Estimates, from a fitted model

Columns: ML-estimated bulk modulus B [GPa]; ML-estimated melting temperature [K]
SrGe2Al9 is 68, 1100
Ba0.92Ni4Sb7.58Sn4.42 is 82, 1100
Na6Al2Co2Se9O26 is 43.6, 930
FeIO is 35.0, 1100
Cu1.764Ag0.196S is 79, 1200
Sr3MgIr2O9 is 161, 1800
LuPtAl2 is 123, 1900
SnMoO3 is 53, 1200
K7Sr2Pd3Br12Cl5 is 15.7, 750
NiCd2N4 is 96, 1100
NaMg2CdF7 is 73, 1200
Cd2SeO4 is 65, 1200
Ti3GaCo is 134, 1500
CsZn2Se3Te2Ag5 is 38.7, 1100
LaCl3O9 is 33.6, 600
BiW is 83, 1500
SrBaCo4C2O10 is 88, 1500
K3As7 is 14.3, 810
BaAs is 35.8, 1500
Cs3B2Br9 is 8.4, 570
Hf2Co12As7 is 168, 1400
KSb3 is 15.8, 690
CoGa0.96Sb0.04 is 175, 1400
BaCrSb2 is 46.4, 1400
Zr2Tm2Se7 is 56, 1700
Ca2NiO2Cu2Se2 is 69, 1500
Dy2Se3 (dysprosium sesquiselenide) is 71, 1900
La15YFe4Ni2Ge15 is 74, 1500
BaNi2Sb1.43P0.57 is 62, 1400
NdBH6 (#166) is 46.7, 940
FeH6O6Si is 68, 710
TlCo2 is 119, 1100